formula & space group & case & method & remark & result \\
\hline
GaSb$_{0.6875}$As$_{0.3125}$–Al$_{0.5625}$Ga$_{0.4375}$As$_{0.375}$Sb$_{0.625}$ heterointerface, pseudomorphic on InP(001) & - & - & ML-HSE06 + spin-orbit coupling & this method failed a lab check & conduction band offset (Al$_{0.5625}$Ga$_{0.4375}$As$_{0.375}$Sb$_{0.625}$ relative to GaAs$_{0.3125}$Sb$_{0.6875}$) 0.43 eV \\
Sr$_3$Ta$_3$V$_4$Sn$_4$Pt$_2$ & Cmcm & - & ML-PBEsol & - & estimated bandgap energy 0.00 eV \\
Fm$\bar{3}$m CaF$_2$(111)/I$\bar{4}$2d CuInS$_2$(101) interface & - & - & ML-r2SCAN+rVV10 & this method failed a lab check & work of separation (WoS) 0.41 J/m^2 \\
Pnma GdAlO$_3$(110) with a P6$_3$/mmc Ti$_2$AlN(0001) overlayer & - & - & ML-r2SCAN+rVV10 with HSE06 band edges & this method failed a lab check; 4f levels left out & electron Schottky barrier 2.59 eV \\
a-Hf$_{0.8}$P$_{0.2}$O$_{1.8}$N$_{0.2}$ gate dielectric on InGaP$_2$ & - & - & ML-r2SCAN with hybrid band edges & a learned potential made the glass; this method failed a lab check & conduction band offset (Hf$_{0.8}$P$_{0.2}$O$_{1.8}$N$_{0.2}$ relative to InGaP$_2$) 2.24 eV \\
Rh$_3$SnBi$_2$(10$\bar{1}$0) surface & P6/mmm & - & ML-r²SCAN & - & E$_{vac}$ − E$_F$ 4.34 eV \\
amorphous As–Sb–Se (20 at.% As, 5 at.% Sb and 75 at.% Se) & - & - & ML-r2SCAN+rVV10 & a learned potential made the glass & mass per unit volume 4.45 g/cm3 \\
InGaS$_3$ & Cmc2$_1$ & nitrogen-on-sulfur substitution (N$_{\mathrm{S}}$), in the growth that favours it most & ML-r2SCAN+rVV10 with HSE06 band edges & further charges may be stable & defect formation energy at mid-gap 2.16 eV \\
Co$_4$InSe$_8$ & F$\bar{4}$3m & - & ML-r²SCAN & - & bulk resistivity at room temperature 172 micro-ohm cm \\
I4$_1$/a BaAu$_2$O$_4$(101)/Fm$\bar{3}$m NaBr(100) interface & - & - & ML-r2SCAN+rVV10 & this method failed a lab check & work of separation (WoS) 0.73 J/m^2 \\
Fm$\bar{3}$m Cs$_2$TeCl$_6$(110) on an I4/mmm Sr$_4$As$_2$O(110) substrate & - & - & ML-r2SCAN+rVV10 with HSE06 band edges & - & valence band offset (Cs$_2$TeCl$_6$ relative to Sr$_4$As$_2$O) -2.58 eV \\
P$\bar{3}$m1 La$_2$O$_3$(0001) with a Pmmn Ag$_3$Sn(100) overlayer & - & - & ML-r2SCAN+rVV10 with HSE06 band edges & this method failed a lab check & electron Schottky barrier 2.45 eV \\
Cmc2$_1$ Bi$_2$SiO$_5$(100) on a R$\bar{3}$ ZnTiO$_3$(10$\bar{1}$4) substrate & - & - & ML-r2SCAN+rVV10 with HSE06 band edges & - & valence band offset (Bi$_2$SiO$_5$ relative to ZnTiO$_3$) 0.28 eV \\
SrSeO3 & P21/m & - & ML-HSE06 & without LO-TO splitting & maximum zone-center phonon frequency (no LO-TO splitting) 833 cm⁻¹ \\
Ir–Zr–Ta glass (51 at.% Ir, 36 at.% Zr and 13 at.% Ta) & - & - & ML-r²SCAN & a learned potential made the glass; the modulus is about 15% above a fully relaxed glass's & Young's modulus 130 GPa \\
KAl(AsO4)F & C2/c & (100) surface & ML-r2SCAN+rVV10 & - & ionization potential (IP) 6.66 eV \\
Ta$_9$Bi & Amm2 & - & ML-r2SCAN+D4 & - & bulk modulus B 166 GPa \\
amorphous Pb–Ta–Se (32 at.% Pb, 28 at.% Ta and 40 at.% Se) & - & - & ML-r2SCAN+rVV10 & a learned potential made the glass & formation energy per atom -0.41 eV per atom \\
KIn3F10 & Pmma & - & ML-r²SCAN & - & bulk modulus B 59 GPa \\
InP–In$_{0.1875}$Al$_{0.0625}$Ga$_{0.75}$As$_{0.75}$Sb$_{0.25}$ heterointerface, pseudomorphic on Si$_{0.75}$Ge$_{0.25}$(001) & - & - & ML-HSE06 + spin-orbit coupling & this method failed a lab check & valence band offset (InP relative to In$_{0.1875}$Al$_{0.0625}$Ga$_{0.75}$As$_{0.75}$Sb$_{0.25}$) -0.72 eV \\
CoNiSn & Pnma & - & ML-r²SCAN & - & rigidity modulus 48.4 GPa \\
Fm$\bar{3}$m LiH(100) on a P$\bar{3}$m1 MgBr$_2$(0001) substrate & - & - & ML-r2SCAN+rVV10 with HSE06 band edges & - & valence band offset (LiH relative to MgBr$_2$) 2.99 eV \\
Ta3VCr2Co2 & P4/mmm & - & ML-r2SCAN+rVV10 & - & bulk modulus B 227 GPa \\
ScRh$_2$Mg & Fm$\bar{3}$m & - & ML-r²SCAN & - & bulk resistivity at room temperature 4.7 micro-ohm cm \\
a-SiO$_2$/a-HfO$_2$ interface with Pa–Pr oxide interlayer (cation ratio 75:25) & - & - & ML-r²SCAN & a learned potential made the glass; this method failed a lab check; the HfO2 is largely crystalline & gate threshold voltage shift -0.238 V \\
HgF$_2$ & P$\bar{3}$m1 & - & ML-r2SCAN+rVV10 & - & conduction-band effective mass 0.37 m₀ \\
Sn in Ti at 800 K & - & - & ML-r²SCAN & - & free energy change per solute atom on segregation from the bulk to grain boundaries -0.23 eV \\
a-Hf$_{0.9}$Be$_{0.1}$O$_{1.9}$ gate dielectric on GaN & - & - & ML-r2SCAN with hybrid band edges & a learned potential made the glass; this method failed a lab check & conduction band offset (Hf$_{0.9}$Be$_{0.1}$O$_{1.9}$ relative to GaN) 1.93 eV \\
ZnSnP$_2$(001) surface & I$\bar{4}$2d & from the bulk band edges & ML-HSE06 & - & ionization potential (IP) 5.56 eV \\
Mo$_3$C$_2$(01$\bar{1}$1) surface & P$\bar{3}$m1 & - & ML-r²SCAN & - & surface energy 2.05 J/m^2 \\
C$_8$H$_{12}$N$_2$O$_6$ & P2$_1$/c & at 300 K & ML-r²SCAN & - & κ$_L$ (isotopically pure) 1.83 W m⁻¹ K⁻¹ \\
Nb$_4$O$_5$(001) surface & I4/m & - & an ML model of the study of adsorption in HSE06+D4 (starting from r2SCAN's structures) & - & energy of adsorption of OH from the D4-corrected HSE06 hybrid functional -1.34 eV \\